Estimated by a model fitted to DFT

## α-Al2O3 in R-3c, nearest-neighbour configuration of Y on the Al sublattice and Si occupying one O site
ML-estimated HSE06 results
binding energy (Fermi level at the valence band's top): 0.52 eV

## hexagonal La2O3, boron at a lanthanum site next to carbon replacing an oxygen atom
estimated HSE06 results
defect-pair binding energy for B_La(0) + C_O(+2) → B_La–C_O(+2): 2.59 eV

## monoclinic ZrO2, 1NN complex of the N-on-O substitution with Ba at a site normally held by Zr
surrogate HSE06 results
binding energy of the pair in charge state +3: 2.92 eV

## diamond (C), Li on C's site next to O on C's site
surrogate HSE06 results
energy gain upon Li_C(-3) + O_C(0) → Li_C–O_C(-3): 4.44 eV

## wurtzite AlN, nearest-neighbor pair of an extra, interstitial nickel atom and a Ge_Al substitution
ML-predicted HSE06 results
pair binding energy for a Fermi level at the conduction band's bottom: 0.78 eV

## 4H-SiC, C vacancy as a nearest neighbour of P at a site normally held by C
surrogate HSE06 results
binding energy for P_C(+1) + v_C(-2) → P_C–v_C(-1): 1.9 eV

## α-quartz SiO2, Sn occupying one Si site next to a single K interstitial
ML-estimated HSE06 results
binding energy of the +1 complex: 0.22 eV

## β-Ga2O3, V_Ga-Cu_i pair
estimated HSE06 results
binding energy for all-neutral constituents: 6.49 eV

## diamond cubic Si in Fd-3m, one Co atom in an interstitial position adjacent to Se substituting for Si
ML-predicted HSE06 results
binding energy with the Fermi level at mid-gap: 0.23 eV

## wurtzite GaN in P63mc, nearest-neighbor pair of Ti at a Ga site and Sn at a Ga site
ML-estimated HSE06 results
binding energy in the neutral charge state: 0.05 eV

## monoclinic HfO2, single O interstitial paired with an extra Be atom between lattice sites at nearest-neighbour distance
estimated HSE06 results
reaction energy gain for Be_i(0) + O_i(-2) → Be_i–O_i(-2): 0.43 eV

## rock-salt MgO, 1NN complex of a single Ge atom replacing Mg with a vacancy left by a missing O atom
ML-estimated HSE06 results
fixed-charge binding energy for Ge_Mg(+2) + v_O(+1) → Ge_Mg–v_O(+3): -0.63 eV

## In0.5Ga0.5As, with In and Ga in alternate (001) planes (the real alloy is mostly random), O on As's site next to Si on As's site
surrogate HSE06 results
binding energy (Fermi level at the conduction band's bottom): 0.33 eV

## bixbyite In2O3 in Ia-3, Fe occupying one In site and the Al_In substitutional defect on neighbouring sites
ML-estimated HSE06 results
equilibrium binding energy at the conduction band's bottom: -0.06 eV

## rutile GeO2 in P4_2/mnm, substitutional N impurity at the O site adjacent to vanadium at an interstitial site
ML-DFT-HSE06 results
binding energy for (N(O)–vanadium(i))²⁺ formed from N(O)⁰ + vanadium(i)²⁺ (energy cost of separating the pair): 1.96 eV

## HfZrO4 in Pc, P at a Zr site beside a Cd_Hf substitution, an ordered alloy
surrogate HSE06 results
charge-neutral pair binding energy: 4.46 eV

## crystalline InGaZnO4, with Ga and Zn ordered in rows, Hf_In substitution next to Sc replacing a Ga atom
ML-HSE06 results
complex binding energy, Hf_In(+1) + Sc_Ga(0) → Hf_In–Sc_Ga(+1): 0.12 eV

## wurtzite ZnO, Mo_Zn-Mn_i pair
surrogate HSE06 results
Fermi-level-dependent binding energy at the valence band's top: -2.82 eV

## β-Si3N4, complex of an I_N substitution and a N atom at an interstitial site
ML-predicted HSE06 results
pair binding energy (I_N(+1) + N_i(-1) → I_N–N_i(0)): 3.03 eV

## ZB InP, substitutional Si on the In site in the first coordination shell of substitutional As on the In site
ML-predicted HSE06 results
equilibrium binding energy at the conduction band's bottom: 0.19 eV

## h-BN in P63/mmc, complex of rhenium at a boron site and sulfur in place of one nitrogen atom
estimated HSE06 results
neutral-state association energy: 2.62 eV